Estimated by a model fitted to DFT

## θ-Al₂O₃, nearest-neighbor Fe_Al–Hᵢ pair
ML-estimated HSE06 results
remark: shallow levels aren't counted
(0/1+) CTL above the VBM: 2.76 eV

## bixbyite In₂O₃, nearest-neighbor Mo_In–Ta_In pair
estimated HSE06 results
remark: shallow levels aren't counted
(4+/5+) CTL above the VBM: 1.06 eV

## diamond cubic Si in Fd-3m, Sb on Si's site next to interstitial Mn
ML-predicted HSE06 results
remark: shallow levels aren't counted
(0/1+) CTL above the VBM: 1.01 eV

## monoclinic ZrO₂ in No. 14, nearest-neighbor Zn_Zr–Fᵢ pair
estimated HSE06 results
remark: shallow levels aren't counted
(0/1+) CTL above the VBM: 0.39 eV

## HfSiO4 in I41/amd, Na on Hf's site next to Zn on Si's site
ML-estimated HSE06 results
remark: shallow levels aren't counted
(0/1+) CTL above the VBM: 0.49 eV

## quartz (SiO₂) in No. 154, nearest-neighbor Hᵢ–Kᵢ pair
ML-estimated HSE06 results
remark: shallow levels aren't counted
(2-/0) CTL above the VBM: 7.69 eV

## h-BN, nearest-neighbor In_B–V_B pair
surrogate HSE06 results
remark: shallow levels aren't counted
(2-/1-) CTL above the VBM: 3.76 eV

## monoclinic HfO₂, nearest-neighbor Be_Hf–Ti_Hf pair
estimated HSE06 results
remark: shallow levels aren't counted
(1+/2+) CTL above the VBM: 0.31 eV

## hexagonal La2O3 in P-3m1, Sr on La's site next to interstitial Fe
ML-HSE06 results
remark: shallow levels aren't counted
(1+/2+) CTL above the VBM: 1.84 eV

## zircon (ZrSiO₄), nearest-neighbor Cu_Zr–N_O pair
ML-estimated HSE06 results
remark: shallow levels aren't counted
(3+/4+) CTL above the VBM: 0.85 eV

## β-Ga₂O₃ in No. 12, nearest-neighbor Mo_Ga–Hᵢ pair
ML-HSE06 results
remark: shallow levels aren't counted
(2+/3+) CTL above the VBM: 1.67 eV

## As1 Ga1, nearest-neighbor Ga_As–Niᵢ pair
estimated HSE06 results
remark: shallow levels aren't counted
(2-/1-) CTL above the VBM: 0.97 eV

## tungstenite (WS₂) in No. 194, nearest-neighbor Ag_W–Re_W pair
surrogate HSE06 results
remark: shallow levels aren't counted
(2-/1-) CTL above the VBM: 1.01 eV

## Ga1 In1 O4 Zn1 in No. 10, nearest-neighbor Lu_In–Zn_In pair, modeled as an ordered alloy
ML-estimated HSE06 results
remark: shallow levels aren't counted
(0/1+) CTL above the VBM: 0.19 eV

## 3C-SiC in F-43m, Br on C's site next to Zn on C's site
ML-estimated HSE06 results
remark: shallow levels aren't counted
(2+/3+) CTL above the VBM: 0.14 eV

## HfZrO4 in Pc, Na on Zr's site next to interstitial Be, an ordered alloy
surrogate HSE06 results
remark: shallow levels aren't counted
(1-/1+) CTL above the VBM: 1.15 eV

## β-Si₃N₄, nearest-neighbor B_Si–Zr_Si pair
surrogate HSE06 results
remark: shallow levels aren't counted
(2-/1-) CTL above the VBM: 4.94 eV

## Al1 N1, nearest-neighbor Ti_Al–Oᵢ pair
ML-HSE06 results
remark: shallow levels aren't counted
(2-/1-) CTL above the VBM: 4.85 eV

## anatase TiO₂ in No. 141, nearest-neighbor Li_Ti–Sn_Ti pair
surrogate HSE06 results
remark: shallow levels aren't counted
(1-/0) CTL above the VBM: 1.33 eV

## 2H-MoS₂, nearest-neighbor Be_Mo–N_S pair
ML-HSE06 results
remark: shallow levels aren't counted
(2-/1-) CTL above the VBM: 0.86 eV

## cubic Sc₂O₃ in No. 206, nearest-neighbor Al_Sc–Ba_Sc pair
ML-predicted HSE06 results
remark: shallow levels aren't counted
(1+/2+) CTL above the VBM: 0.18 eV

## C in No. 227, nearest-neighbor Zn_C–Clᵢ pair
surrogate HSE06 results
remark: shallow levels aren't counted
(0/1+) CTL above the VBM: 1.38 eV

## zinc-blende AlAs in F-43m, Nb on Al's site next to interstitial Co
surrogate HSE06 results
remark: shallow levels aren't counted
(0/1+) CTL above the VBM: 1.67 eV

## 2H-WSe₂, nearest-neighbor Ga_W–La_W pair
ML-estimated HSE06 results
remark: shallow levels aren't counted
(3-/2-) CTL above the VBM: 1.26 eV